Mn2FeCo3O8 (Cmcm) / ML-r2SCAN+U / E_form -1.62 eV/atom
TiPt8 on 6H-SiC(0001) / ML-r2SCAN with HSE06 band edges (remark: this method failed a lab check) / n-type Schottky barrier height 1.73 eV